| Compound | Symmetry | Method | Cohesive energy with spin-orbit coupling [eV/atom] |
|---|---|---|---|
| Rh6Cu3Sc2 | P-62m, #189 | ML-DFT-r2SCAN | 5.04 |
| MnCu2Se3 | P21/m, #11 | ML-r²SCAN+rVV10 | 3.64 |
| Bi2Sn3P6 | R3m, #160 | ML-r²SCAN+rVV10 | 3.15 |
| InIrMg2Sr | P4/mmm, #123 | ML-DFT-r2SCAN | 3.16 |
| RuPd3Ni3Al | P4/mmm, #123 | ML-DFT-r2SCAN | 4.68 |
| RhMn3Ti4 | Pmmm, #47 | ML-DFT-r2SCAN | 4.58 |
| Cu2Fe10GaSc8Hf3 | P4/mmm, #123 | ML-DFT-r2SCAN | 4.54 |
| Ir2NiFeTi2As2 | P-4m2, #115 | ML-DFT-r2SCAN | 5.15 |
| PtPd9Si2 | P1, #1 | ML-DFT-r2SCAN | 4.68 |
| Rh2MnK2S6 | C2/m, #12 | ML-DFT-r2SCAN | 3.91 |
| V3TaSe8 | P-6m2, #187 | ML-r²SCAN+rVV10 | 4.53 |
| Ni6CrTi | P-6m2, #187 | ML-DFT-r2SCAN | 4.65 |
| Rh4Co2ScLi2 | R-3m, #166 | ML-DFT-r2SCAN | 4.44 |
| Be5Ta2LiN7 | P-3m1, #164 | ML-DFT-r2SCAN | 5.83 |
| Ca3Sc2P4 | C2/m | ML-r²SCAN+rVV10 | 4.62 |
| BaGe3 | R-3m, #166 | ML-DFT-r2SCAN | 3.66 |
| Zn4Au4Pd3 | Immm, #71 | ML-DFT-r2SCAN | 3.31 |
| W2NbTe2Se4 | P3m1, #156 | ML-r²SCAN+rVV10 | 4.73 |
| YbNb(BO4)2 | C2/m | ML-DFT-r2SCAN | 6.36 |
| Fe3Cr8Zr6MgO21 | I4mm, #107 | ML-DFT-r2SCAN | 5.98 |
| Ti2SiAgGe | P4/mbm, #127 | ML-DFT-r2SCAN | 4.56 |
| BiYCaSe4 | P2/m, #10 | ML-r²SCAN+rVV10 | 4.28 |
| Mn2Co4CuGe3As4 | I-4m2 | ML-DFT-r2SCAN | 3.85 |
| PtIr4 | Cm, #8 | ML-DFT-r2SCAN | 6.18 |
| YRuGe2 | Cmcm | ML-DFT-r2SCAN | 5.13 |
| LaTe2Pd8Se2 | Cmcm | ML-r²SCAN+rVV10 | 4.28 |
| Ca4Sn2Cs3Br3 | Imm2, #44 | ML-r²SCAN+rVV10 | 3.08 |
| MgZnNiPtS4 | P1 | ML-r²SCAN+rVV10 | 4.03 |
| SnAlCr5 | P4/mmm, #123 | ML-DFT-r2SCAN | 3.42 |
| Al3Ir2In4 | P-6 | ML-DFT-r2SCAN | 3.97 |
| Pd8H2Zn | C2/m, #12 | ML-DFT-r2SCAN | 3.83 |
| AgNiSbO3 | P212121 | ML-DFT-r2SCAN | 4.03 |